At the ML-r2SCAN+rVV10 level, tetragonal SnAgSrNaS4 (I-4) shows a modulus of rigidity of 14.0 GPa.